interface between largely disordered PtNi and a-HfO2 | ML-DFT-r2SCAN (remark: a learned potential made the glass) | unrelaxed interfacial separation energy per unit area: 1.7 J/m^2
VSi on amorphous ZrO2 with 4.5 O/nm² between them | ML-DFT-r2SCAN (remark: a learned potential made the glass) | unrelaxed interfacial separation energy per unit area: 3.0 J/m^2
AlBe on amorphous ZrO2 with 7 O/nm² between them | ML-DFT-r2SCAN (remark: a learned potential made the glass) | unrelaxed interfacial separation energy per unit area: 3.7 J/m^2
interface between crystalline Al3Mo and a-ZrO2 | ML-DFT-r2SCAN (remark: a learned potential made the glass) | unrelaxed interfacial separation energy per unit area: 2.1 J/m^2
interface between Mo3Ir and a-ZrO2 | ML-DFT-r2SCAN (remark: a learned potential made the glass) | unrelaxed interfacial separation energy per unit area: 3.0 J/m^2
interface between Ba3Pt and a-ZrO2, with 4.5 interfacial O atoms per nm² | ML-DFT-r2SCAN (remark: a learned potential made the glass) | unrelaxed interfacial separation energy per unit area: 2.9 J/m^2
Ca3Al on amorphous Al2O3 | ML-DFT-r2SCAN (remark: a learned potential made the glass) | unrelaxed interfacial separation energy per unit area: 2.8 J/m^2
interface between La3Cr and a-Al2O3, with 7 interfacial O atoms per nm² | ML-DFT-r2SCAN (remark: a learned potential made the glass) | unrelaxed interfacial separation energy per unit area: 2.7 J/m^2
PtSc on amorphous SiO2 | ML-DFT-r2SCAN (remark: a learned potential made the glass) | unrelaxed interfacial separation energy per unit area: 2.0 J/m^2
AlTc on amorphous Al2O3 with 4.5 O/nm² between them | ML-DFT-r2SCAN (remark: a learned potential made the glass) | unrelaxed interfacial separation energy per unit area: 2.6 J/m^2
crystalline Pt3W on amorphous HfO2 | ML-DFT-r2SCAN (remark: a learned potential made the glass) | unrelaxed interfacial separation energy per unit area: 2.4 J/m^2
interface between InTi and a-ZrO2, with 7 interfacial O atoms per nm² | ML-DFT-r2SCAN (remark: a learned potential made the glass) | unrelaxed interfacial separation energy per unit area: 3.4 J/m^2